Machine-learning estimates, not calculations

With ML-predicted r2SCAN+rVV10, we obtain for Fm$\bar{3}$m KCl(100) grown on P4/nmm CaHBr(001) a work of separation W$_{sep}$ of 0.14 J m-2.